Predictions of a model fitted to DFT for possibly hypothetical materials.

ML-r2SCAN+rVV10 run on Ba2TeS in R3m, rhombohedral finished: hole mass = 0.98 m_e
ML-r²SCAN run on FrClO4 in F-43m finished: hole mass = 7.9 m_e
ML-r²SCAN run on BaYPoSeF in P4/mmm, tetragonal finished: hole mass = 0.41 m_e
ML-r2SCAN+rVV10 run on NiAl2Se4 in P1 finished: hole mass = 2.02 m_e
ML-r2SCAN+U+rVV10 run on MnCr2Br6Cl2 in C2/m, monoclinic finished: hole mass = 3.5 m_e
ML-r2SCAN+rVV10 run on Cs4Ti3S7Cl7 in P2_1/c, monoclinic finished: hole mass = 8.2 m_e
ML-r²SCAN run on thallium indium gallium selenide Tl3In2GaSe6 in C2, monoclinic finished: hole mass = 0.58 m_e
ML-r²SCAN run on lanthanum sulfide La10S19 in P4_2/n, tetragonal finished: hole mass = 1.73 m_e
ML-r²SCAN run on Ca2Ge3AsN7 in P4mm, tetragonal finished: hole mass = 1.58 m_e
ML-r2SCAN+rVV10 run on neodymium yttrium indium oxide Nd2YIn3O9 in P6_3cm, hexagonal finished: hole mass = 4.0 m_e
ML-r2SCAN+rVV10 run on C6H9Hf5O4 in C2, monoclinic finished: hole mass = 2.98 m_e
ML-r2SCAN+rVV10 run on B11H14O3Se2 in P2_1, monoclinic finished: hole mass = 9.1 m_e
ML-r²SCAN run on copper indium fluoride CuInF6 in P-31c, trigonal finished: hole mass = 17.3 m_e
ML-r²SCAN run on Mn2InIO8 in Cmmm finished: hole mass = 2.14 m_e
ML-r2SCAN+U run on Sr5Nb4Co2Mo2O20 in P1, triclinic finished: hole mass = 3.04 m_e
ML-r2SCAN+rVV10 run on C8H3F2CuNO4 in P21/c finished: hole mass = 13.9 m_e
ML-r2SCAN+rVV10 run on La7CaCl12 in C2/c finished: hole mass = 3.8 m_e
ML-r2SCAN+U+rVV10 run on SrHSeF9 in Pcca, orthorhombic finished: hole mass = 11.6 m_e
ML-r2SCAN+rVV10 run on Hg2Cs7CuNO6P2 in P2_1/c, monoclinic finished: hole mass = 5.3 m_e
ML-r2SCAN+U run on BaFe3BPb3O10 in P2_1, monoclinic finished: hole mass = 5.1 m_e
ML-r2SCAN+rVV10 run on LiSbOCl4 in Pbca finished: hole mass = 6.3 m_e
ML-r²SCAN run on Gd5O4(TeO3)2Cl3 in C2/m finished: hole mass = 4.9 m_e
ML-r²SCAN run on ThZrV2Pb3O12 in P4_2/mbc, tetragonal finished: hole mass = 1.36 m_e
ML-r2SCAN+rVV10 run on Ba8Hf3TiMn4Te20 in P-1, triclinic finished: hole mass = 1.50 m_e
ML-r²SCAN run on Y2O2Se in I4/mmm finished: hole mass = 0.65 m_e
ML-r²SCAN run on SrMnOSe in P2_1/m, monoclinic finished: hole mass = 4.1 m_e
ML-r2SCAN+rVV10 run on ScGeSeF5 in Imma, orthorhombic finished: hole mass = 1.01 m_e
ML-r2SCAN+rVV10 run on K2TlIn7I5Br5 in P-1, triclinic finished: hole mass = 0.70 m_e
ML-r²SCAN run on thallium copper titanium sulfide Tl3Cu3Ti2S8 in P2_1/m, monoclinic finished: hole mass = 2.07 m_e
ML-r²SCAN run on calcium titanium oxide in R-3, rhombohedral finished: hole mass = 4.0 m_e
ML-r2SCAN+rVV10 run on C16H14I2N2 in P2_1/c, monoclinic finished: hole mass = 4.7 m_e
ML-r2SCAN+rVV10 run on Sr4SbAsBr2 in P2/m, monoclinic finished: hole mass = 0.84 m_e